Machine-learning estimates, not calculations

With ML-estimated r2SCAN+rVV10, we obtain for NbIr (100) (P4/mmm) on TaRu (101) (P4/mmm) an ideal work of separation of 5.1 J m⁻².
With ML-estimated r2SCAN+rVV10, we obtain for SrPd5 (10-10) (P6/mmm) on In (110) (I4/mmm) an ideal work of separation of 3.44 J m⁻².
Calculations on Pnma Ir2Si(001) on Pnma ZrPtGe(001) with ML-estimated r2SCAN+rVV10 yield an ideal work of separation of 3.78 J m⁻².
With ML-estimated r2SCAN+rVV10, we obtain for P6/mmm YCu5(11-21) on I4/mmm VNi3(112) an ideal work of separation of 3.86 J m⁻².
With ML-estimated r2SCAN+rVV10, we obtain for Sc2C (01-11) (P-3m1) on Tb (0001) (P63/mmc) an ideal work of separation of 2.21 J m⁻².
With ML-estimated r2SCAN+rVV10, we obtain for VTc (110) (Pm-3m) on TlCl (100) (Pm-3m) (remark: this method failed a lab check: work of separation) an ideal work of separation of 0.6 J m⁻².
With ML-estimated r2SCAN+rVV10, we obtain for Ti2InN (0001) (P63/mmc) on TmTl (110) (Pm-3m) an ideal work of separation of 3.02 J m⁻².
With ML-estimated r2SCAN+rVV10, we obtain for ScSe (100) (Fm-3m) on As2Te3 (100) (C2/m) (remark: this method failed a lab check: work of separation) an ideal work of separation of 0.57 J m⁻².